Machine-learning estimates, not calculations

Im-3m Cs(100) on Pm-3m Pd3Sn(100) / ML-predicted r2SCAN+rVV10 / work of separation (WoS): 1.4 J/m^2
MgCu2 (111) grown on NbAs (001) / ML-predicted r2SCAN+rVV10 / work of separation (WoS): 3.7 J/m^2
Im-3m Nb(110) on I4/mmm TiGa3(112) / ML-predicted r2SCAN+rVV10 / work of separation (WoS): 3.6 J/m^2
ThN (111) grown on KNO3 (11-20) / ML-predicted r2SCAN+rVV10 (remark: this method failed a lab check: work of separation) / work of separation (WoS): 5.9 J/m^2
Pt2Si (100) grown on Sr3Sn2O7 (100) / ML-predicted r2SCAN+rVV10 (remark: this method failed a lab check: work of separation) / work of separation (WoS): 1.2 J/m^2
Os (10-10) grown on ThN (100) / ML-predicted r2SCAN+rVV10 / work of separation (WoS): 3.4 J/m^2
BAs (110) grown on Li2Se (110) / ML-predicted r2SCAN+rVV10 / work of separation (WoS): 0.4 J/m^2
ScAlN2 (110) [wurtzite (10-10)] grown on InBO3 (10-11) / ML-predicted r2SCAN+rVV10 / work of separation (WoS): 2 J/m^2